However they are worded, all statements below give machine-learned estimates of the named method's results, not calculations or measurements. Some random noise has been added.

What does estimated hybrid DFT (HSE06) give for the Eb (neutral defects, positive if bound) of an interstitial Pd atom adjacent to a Sr dopant on a Cd site in CdTe? 0.52 eV.
The binding energy Eb (> 0 is attractive) for neutral pair from neutral constituents that estimated hybrid DFT (HSE06) assigns to a vacancy of Ti next to Cu on Ti's site in anatase TiO2 (I41/amd) is about -1.1 eV.
For the binding energy (cost of moving the two defects far apart, all species neutral) of the first-neighbour pair formed by the Ag adatom and Be occupying one Mo site in single-layer MoS₂, estimated hybrid DFT (HSE06) yields 1.86 eV.
Evaluating the binding energy (positive if they attract) (between neutral defects) for a defect pair of a silver dopant on an aluminum site and a bismuth dopant on an aluminum site in theta-Al2O3 with estimated hybrid DFT (HSE06) gives about 4.4 eV.
Property: pairing energy for neutral defects (isolated defects minus complex); system: interstitial Cu next to interstitial Hf in cubic Y2O3 (Ia-3); estimated hybrid DFT (HSE06) value: 1.1 eV.
The estimated hybrid DFT (HSE06) result for the pair binding energy (neutral pair from neutral constituents, positive if bound) of the (W<sub>i</sub>–Ni<sub>i</sub>) defect complex in 3C-carborundum is about 2.3 eV.
What does estimated hybrid DFT (HSE06) give for the binding energy (positive if they attract) (between neutral defects) of Pd_i-Br_O in wurtzite BeO (P63mc)? about 0.4 eV.
Density functional theory with estimated hybrid DFT (HSE06) puts the Eb (positive if bound) for neutral defects for the H_N-B_Ga associate in wurtzite gallium mononitride (P6₃mc, No. 186) at about 1.2 eV.
What does estimated hybrid DFT (HSE06) give for the binding energy for neutral pair from neutral constituents (isolated defects minus complex) of a defect pair of the Au interstitial and a substitutional Mg impurity at the Ga site in wurtzite gallium(III) nitride (No. 186)? 1.9 eV.
Our estimated hybrid DFT (HSE06) estimate of the binding energy (positive if they attract) (between neutral defects) for N_{O}–Fe_{Sn} in tetragonal SnO is 0.57 eV.
Estimated hybrid DFT (HSE06) predicts the binding energy (positive if they attract) (between neutral defects) for Sr replacing Mo complexed with a Cr interstitial in 2H-MoS2 to be about 2.0 eV.
